Task: estimate the ML-r²SCAN+rVV10 result for SnHg4Ge7I16 (Ima2).
Answer: effective mass of electrons 0.43 m_e

Task: estimate the ML-r²SCAN+rVV10 result for tetragonal Nb1 P1 S12 Sn2 Tl3 U1 (P-4).
Answer: effective mass of electrons 5.2 m_e

Task: estimate the ML-r²SCAN result for monoclinic potassium perchlorate (C2/m).
Answer: effective mass of electrons 0.67 m_e

Task: estimate the ML-r²SCAN+U result for monoclinic mercury(II) molybdate (C2/c).
Answer: effective mass of electrons 1.33 m_e

Q: What does ML-r²SCAN+U give for triclinic K7 Mo8 Na1 O32 Th2 (P-1)?
A: The effective mass of electrons is 18.4 m_e.

Task: estimate the ML-r²SCAN+rVV10 result for orthorhombic As4 Hg4 O9 S3 Tl4 (Cmce).
Answer: effective mass of electrons 0.62 m_e

Task: estimate the ML-r²SCAN+U result for orthorhombic Y-114 (Cmc21).
Answer: effective mass of electrons 19.4 m_e

Task: estimate the ML-r²SCAN+rVV10 result for triclinic H8 Mo1 N7 O3 (P-1).
Answer: effective mass of electrons 10.6 m_e

Q: What does ML-r²SCAN give for K4Y3BiTe8 (R-3m)?
A: The effective mass of electrons is 0.55 m_e.

Task: estimate the ML-r²SCAN result for monoclinic Ba1 Mg3 O14 P4 (P21/c).
Answer: effective mass of electrons 0.49 m_e

Task: estimate the ML-r²SCAN result for MgAl2C2 (P63mc).
Answer: effective mass of electrons 0.36 m_e

Q: What does ML-r²SCAN give for trigonal Al2 Ba1 Ge2 O8 (P-3)?
A: The effective mass of electrons is 0.47 m_e.

Q: What does ML-r²SCAN+rVV10 give for monoclinic Ce1 La1 Rb2 Te4 (P2/m)?
A: The effective mass of electrons is 22.5 m_e.

Task: estimate the ML-r²SCAN+rVV10 result for HgIn4P4S (Cm).
Answer: effective mass of electrons 0.081 m_e

Q: What does ML-r²SCAN+rVV10 give for monoclinic I1 Te1 Zn1 (P21/m)?
A: The effective mass of electrons is 0.48 m_e.

Task: estimate the ML-r²SCAN result for tetragonal Bi1 Cd1 Ga1 O4 (I-4).
Answer: effective mass of electrons 1.16 m_e

Task: estimate the ML-r²SCAN result for rhombohedral In1 Nb1 O3 (R3m).
Answer: effective mass of electrons 0.80 m_e

Q: What does ML-r²SCAN+rVV10 give for monoclinic C36H38S4O2 (C2)?
A: The effective mass of electrons is 5.8 m_e.

Task: estimate the ML-r²SCAN result for trigonal La2 Mo2 O11 Te2 (P-31m).
Answer: effective mass of electrons 4.3 m_e

Q: What does ML-r²SCAN+U give for KBaMnUO6 (P4/nmm)?
A: The effective mass of electrons is 5.1 m_e.

Task: estimate the ML-r²SCAN result for Ba3GeNb32O56 (Pm).
Answer: effective mass of electrons 4.5 m_e

Task: estimate the ML-r²SCAN result for Ca4Sb6O19 (I23).
Answer: effective mass of electrons 0.40 m_e

Q: What does ML-r²SCAN give for CsWF5 (P4/mmm)?
A: The effective mass of electrons is 14.6 m_e.

Task: estimate the ML-r²SCAN+U result for rhombohedral Al1 Bi2 Cr1 O6 (R3).
Answer: effective mass of electrons 0.55 m_e